Estimated by a model fitted to DFT

Formula; Symmetry; System; Method; Migration barrier [eV]
TaN; P-6m2; Zr migration by the vacancy mechanism, WC-type, on N's site, paired with a vacancy of N; surrogate DFT (r2SCAN); 5.05
GeO2; P3121; Co migration by the interstitial mechanism, α-quartz, charge +1; ML-estimated DFT (r2SCAN); 0.32
rhombohedral YOF; R-3m; migration of the Mn interstitial, rhombohedral, charge state +1; ML-estimated DFT (r2SCAN); 1.33
orthorhombic HfO2; Pca2_1; migration of the C interstitial, polar orthorhombic, charge state 0; ML-predicted DFT (r2SCAN); 1.34
cubic ZnS; F-43m; migration of the Mo interstitial, zinc-blende, charge state +2; ML-predicted DFT (r2SCAN); 0.97
tetragonal SnO; P4/nmm; migration of the Ta interstitial, tetragonal, charge state +2; surrogate hybrid DFT (HSE06); 1.27
SiC; P63mc; Ta migration by the interstitial mechanism, 4H, charge -1; ML-DFT (r2SCAN); 2.22
ZnTe; -; migration of the C interstitial, charge state -2; surrogate DFT (r2SCAN); 0.81
cubic CaF2; Fm-3m; migration of the Ga interstitial, fluorite-type, charge state +3; ML-estimated hybrid DFT (HSE06); 1.85